Machine-learning estimates, not calculations

ML-HSE06 gives a vacancy of Hf next to interstitial Na in monoclinic HfO2 in P21/c a binding energy of the complex for (Va_Hf–Naᵢ)³⁻ formed from Va_Hf⁴⁻ + Naᵢ¹⁺ (positive if bound) of 3.46 eV.